Predictions of a model fitted to DFT for possibly hypothetical materials (not simulated directly):

We ran ML-DFT-HSE06 on Cs8(SH)4(SeH)3Cl (Pm) and found that its predicted band gap is 3.90 eV. We ran ML-DFT-r2SCAN on Ba3Ni9Ga2 (Immm) and found that its energy of formation is -0.04 eV/atom.